Estimated by a model fitted to DFT

Task: estimate the ML-estimated HSE06 result for the Re_La-C_i pair in hexagonal La2O3.
Answer: complex binding energy for total charge -4 1.39 eV

Q: What does ML-estimated HSE06 give for the V_Si-Cu_i complex in silicon?
A: The binding energy (positive if they attract) (between neutral defects) is 2.01 eV.

Q: What does estimated HSE06 give for interstitial Co next to interstitial O in polar orthorhombic HfO2 [Pca21]?
A: The complex binding energy, Co_i(+2) + O_i(0) → Co_i–O_i(+2) is 0.21 eV.

Q: What does surrogate HSE06 give for Cl migration by the interstitial mechanism in Y2O3 [Ia-3] (bixbyite, charge +3)?
A: The long-range migration barrier is 2.18 eV.

Task: estimate the estimated HSE06 result for N substituting for O and interstitial Fe on neighbouring sites in m-ZrO2.
Answer: binding energy with pair and constituents neutral 2.72 eV

Q: What does estimated HSE06 give for vacancy-mediated As diffusion in ZnTe [F-43m] (zinc-blende, on Te's site, paired with a vacancy of Te, charge -1)?
A: The long-range migration barrier is 2.06 eV.

Q: What does surrogate r2SCAN give for Ni migration by the interstitial mechanism in SiC [P63mc] (4H, charge +2)?
A: The activation energy for migration is 2.38 eV.

Task: estimate the surrogate HSE06 result for the 1NN complex of substitutional Fe on the Al site with O at an interstitial site in wurtzite AlN.
Answer: binding energy (positive if they attract) (Fermi level at the conduction band's bottom) -0.59 eV

Task: estimate the ML-predicted HSE06 result for a complex of substitutional Sn on the Ga site and the N_i defect at nearest-neighbour separation in wurtzite GaN.
Answer: binding energy (positive if they attract) (Sn_Ga(+1) + N_i(+1) → Sn_Ga–N_i(+2)) -0.98 eV

Task: estimate the estimated HSE06 result for a nearest-neighbor pair of Si on the Zr site and In replacing a Zr atom in HfZrO4 [Pc] (an ordered alloy).
Answer: binding energy (positive if they attract) (In_Zr(-1) + Si_Zr(-2) → In_Zr–Si_Zr(-3)) -0.03 eV

Q: What does ML-estimated HSE06 give for mobile interstitial Cr in the 0 charge state in CaF2 [Fm-3m] (fluorite-type)?
A: The migration barrier is 1.26 eV.

Q: What does ML-predicted HSE06 give for Fe substituting for Ga paired with Si substituting for Ga in monoclinic Ga2O3?
A: The stabilization energy of the pair in Fe_Ga(+1) + Si_Ga(+1) → Fe_Ga–Si_Ga(+2) is -0.23 eV.